Surrogate-model predictions

| Compound | Theory | Remark | Result |
|---|---|---|---|
| P6₃/mmc Re (101̄0)/Pmc2₁ InGaN₂ (010) [wurtzite (10-10)] interface | surrogate r2SCAN+rVV10 | this method failed a lab check: work of separation | interface separation energy 2.88 J m⁻² |
| Fm3̄m GeTe (111)/R3̄m NaRhO₂ (101̄4) interface | surrogate r2SCAN+rVV10 | - | interface separation energy 1.08 J m⁻² |
| Pm-3m LaSn3(100) on P21/m TaSe3(10-2) | surrogate r2SCAN+rVV10 | - | interface separation energy 1.34 J m⁻² |
| Pnma Ni₂Si (100)/Fm3̄m HfN (100) interface | surrogate r2SCAN+rVV10 | - | interface separation energy 3.55 J m⁻² |
| P2₁3 PtAl (111)/Pm3̄m LaPd₃ (111) interface | surrogate r2SCAN+rVV10 | - | interface separation energy 3.05 J m⁻² |
| P4/mmm FePt(101) on P3121 IrGe4(0001) | surrogate r2SCAN+rVV10 | - | interface separation energy 2.79 J m⁻² |
| P-3m1 Pr2O3(0001) on C2/c MgGeO3(11-1) | surrogate r2SCAN+rVV10 | - | interface separation energy 1.42 J m⁻² |
| I4/mmm MoSi₂ (001)/Fm3̄m RbCl (110) interface | surrogate r2SCAN+rVV10 | this method failed a lab check: work of separation | interface separation energy 0.44 J m⁻² |
| P6/mmm YCo₅ (0001)/R3̄c Al₂O₃ (0001) interface | surrogate r2SCAN+rVV10 | this method failed a lab check: work of separation | interface separation energy 2.19 J m⁻² |
| P6̄2m Pt₂Ge (101̄1)/Fm3̄m LuN (100) interface | surrogate r2SCAN+rVV10 | this method failed a lab check: work of separation | interface separation energy 2.32 J m⁻² |
| Pm3̄m TaIr₃ (111)/P6₃/mmc Nb₂GaC (0001) interface | surrogate r2SCAN+rVV10 | - | interface separation energy 5.77 J m⁻² |
| I4/mmm ZrAl3(001) on Fm-3m Au(111) | surrogate r2SCAN+rVV10 | - | interface separation energy 2.93 J m⁻² |
| Cmcm FeAl6(100) on Cmcm NiB(110) | surrogate r2SCAN+rVV10 | - | interface separation energy 3.24 J m⁻² |
| Fd3̄m YNi₂ (111)/Cmc2₁ BaZnF₄ (010) interface | surrogate r2SCAN+rVV10 | this method failed a lab check: work of separation | interface separation energy 0.93 J m⁻² |
| P6₃/mmc Ti₃AlC₂ (0001)/Pa3̄ PdSb₂ (111) interface | surrogate r2SCAN+rVV10 | - | interface separation energy 3.32 J m⁻² |
| Ag (001) on a Si₃N₄ (101̄0) (β-silicon nitride type) substrate | surrogate r2SCAN+rVV10 | this method failed its lab check | work of interfacial separation per unit area 0.87 J m⁻² |